Machine-learning estimates, not calculations

Vacancy-assisted diffusion of substitutional P on O sites in titanium oxide (TiO$_{2}$) (I4$_{1}$/amd) (anatase, +1 charge state) was studied in ML-predicted r2SCAN, where its migration barrier equals 2.1 eV.
Within estimated HSE06, diffusion of interstitial B in yttrium oxide (Y$_{2}$O$_{3}$) (Ia-3) (bixbyite, -1 charge state) is found to have a migration barrier of 1.86 eV.
Vacancy-assisted diffusion of substitutional Si on Zn sites in zinc sulfide (ZnS) (F-43m) (zinc-blende, neutral) was studied in estimated HSE06, where its migration barrier equals 2.28 eV.
Within ML-predicted r2SCAN, diffusion of interstitial Ge in aluminum oxide (Al$_{2}$O$_{3}$) (R-3c) (corundum, +2 charge state) is found to have a migration barrier of 2.52 eV.
Diffusion of interstitial Co in gallium antimonide (GaSb) (+3 charge state) was studied in ML-predicted r2SCAN, where its migration barrier equals 0.83 eV.
Within ML-predicted r2SCAN, vacancy-assisted diffusion of substitutional Se on O sites in GeO$_{2}$ (P4$_{2}$/mnm) (rutile, +2 charge state) is found to have a migration barrier of 2.98 eV.
Vacancy-assisted diffusion of substitutional Cd on Si sites in Si (-4 charge state) was studied in ML-HSE06, where its migration barrier equals 2.07 eV.
Zn migration by the interstitial mechanism in ZrO2 (P21/c) (monoclinic, charge +2) was studied in estimated r2SCAN, where its migration barrier equals 2.22 eV.
Within ML-predicted r2SCAN, diffusion of interstitial Ge in BN (F-43m) (zinc-blende, +2 charge state) is found to have a migration barrier of 2.73 eV.
Vacancy-assisted diffusion of substitutional Au on Ta sites in tantalum carbide (TaC) (Fm-3m) (rock-salt) was studied in ML-estimated r2SCAN, where its migration barrier equals 4.63 eV.
Diffusion of interstitial Mo in SiC (P6$_{3}$mc) (4H, +2 charge state) was studied in estimated r2SCAN, where its migration barrier equals 3.12 eV.
Within ML-predicted r2SCAN, diffusion of interstitial vanadium in SiO$_{2}$ (P3$_{2}$21) (α-quartz, +3 charge state) is found to have a migration barrier of 0.55 eV.
Within estimated HSE06, vacancy-assisted diffusion of substitutional C on O sites in yttrium aluminum oxide (Y$_{3}$Al$_{5}$O$_{12}$) (Ia-3d) (garnet, -2 charge state) is found to have a migration barrier of 3.53 eV.
Within surrogate r2SCAN, diffusion of interstitial Ti in cadmium telluride (CdTe) (+1 charge state) is found to have a migration barrier of 1.06 eV.
Within ML-r2SCAN, vacancy-assisted diffusion of substitutional Fe on Hf sites in hafnium oxide (HfO$_{2}$) (Pca2$_{1}$) (polar orthorhombic, neutral) is found to have a migration barrier of 2.66 eV.
Within estimated HSE06, diffusion of interstitial La in copper oxide (Cu$_{2}$O) (Pn-3m) (cuprite, +3 charge state) is found to have a migration barrier of 0.97 eV.